Calculated results with some random noise added

crystal; space group; case; theory; remark; result
α-quartz SiO2; -; F_O-S_O pair; approximate HSE06; the host may rearrange around F_O–S_O(+2); binding energy (positive if they attract) (F_O(+1) + S_O(+1) → F_O–S_O(+2)) -0.69 eV
litharge-type SnO; -; complex of the In_Sn substitutional defect and the F-on-O substitution at nearest-neighbour separation; approximate HSE06; -; binding energy (positive if they attract) (between neutral defects) 0.72 eV
ZrSiO4; I41/amd; La on Zr's site next to Y on Zr's site; approximate HSE06; -; energy of the -1/-2 transition above the valence band top 1.05 eV
GeO2; P3121; Ni in interstitial configuration [+2], α-quartz, unpaired electrons: 2; approximate HSE06; -; migration enthalpy (along [0 0 1]) 0.53 eV
zinc-blende GaAs; F-43m; copper at a gallium site paired with zinc on the gallium site; approximate HSE06; -; binding energy in the neutral charge state -0.24 eV
monoclinic ZrO2; -; nearest-neighbor pair of tantalum on the zirconium site and strontium in place of one zirconium atom; approximate HSE06; -; pair binding energy at total charge -1 0.73 eV
silicon; -; 1NN complex of Bi substituting for Si with interstitial Cl; approximate HSE06; Bi_Si–Cl_i(+2) is lower with its parts further apart; complex binding energy with E_F at mid-gap -0.64 eV
wurtzite GaN; -; Mg_Ga-Sc_Ga complex; approximate HSE06; -; position of the 0/-1 level above the VBM 0.78 eV
4H-SiC; -; silicon replacing a carbon atom beside sulfur substituting for carbon; approximate HSE06; -; association energy for S_C(+1) + Si_C(0) → S_C–Si_C(+1) -0.52 eV
monoclinic HfO2; -; Sr_Hf-Zr_Hf pair; approximate HSE06; -; transition level for 0/-1 relative to the VBM 0.88 eV
hexagonal BN; -; Al_B substitution next to an Al atom occupying a B site; approximate HSE06; Al_B–Al_B(0) has rearranged away from the named sites; transition level above valence band (+1/0) -0.28 eV
HfZrO4; Pc; single Mg atom replacing Hf and substitutional Ti on the Hf site side by side, an ordered alloy; approximate HSE06; the host may rearrange around Mg_Hf(0); binding energy, neutral complex from neutral partners 0.39 eV
alpha-Al2O3; R-3c; La on Al's site next to Mg on Al's site; approximate HSE06; the host may rearrange around La_Al–Mg_Al(+1); transition level above valence band (+2/+1) -0.09 eV
zinc-blende ZnS; -; nearest-neighbor pair of a H_i interstitial and substitutional Na on the Zn sublattice; approximate HSE06; -; binding energy associated with Na_Zn(-1) + H_i(+1) → Na_Zn–H_i(0) 0.64 eV
hexagonal La2O3; -; Si_La substitution beside a Si_La substitution; approximate HSE06; -; ε(+2/0) measured down from the conduction band edge 1.43 eV
Y2O3; Ia-3; As atom at an interstitial site in the +3 charge state, bixbyite; approximate r2SCAN; -; energy barrier for diffusion (excluding formation) (in all three dimensions) 1.93 eV
wurtzite AlN; -; Li_Al-Si_Al pair; approximate HSE06; -; binding energy (positive if they attract) (between neutral defects) 5.74 eV
SrTiO3; I4/mcm; Cl(i) with charge +1, tetragonal; approximate r2SCAN; -; energy barrier for diffusion (excluding formation) (in all three dimensions) 1.4 eV
cubic Sc2O3; -; Mg on Sc's site next to interstitial H; approximate HSE06; -; thermodynamic 0/-2 level above the valence band 4.12 eV
β-Si3N4; P63/m; substitutional B on the Si sublattice paired with a Si_N substitution; approximate HSE06; "B_Si–Si_N(0) can rearrange into a lower defect; B_Si–Si_N can rearrange into a lower defect"; ε(+1/0) − E_V 1.77 eV
germanium; -; In at a Ge site paired with the Ge vacancy; approximate HSE06; -; binding energy (positive if they attract) (In_Ge(-1) + v_Ge(0) → In_Ge–v_Ge(-1)) 1.5 eV
zinc-blende BAs; -; +1 state of Au in interstitial configuration; approximate r2SCAN; -; migration enthalpy (in all three dimensions) 0.53 eV
CdTe; -; Be interstitial, q = +2, zinc-blende; approximate r2SCAN; -; rate-limiting migration barrier (in all three dimensions) 0.82 eV
β-Ga2O3; -; nearest-neighbour pair of the Li_Ga substitutional defect and substitutional Sn on the Ga site; approximate HSE06; -; binding energy (positive if they attract) (Fermi level at mid-gap) 1.53 eV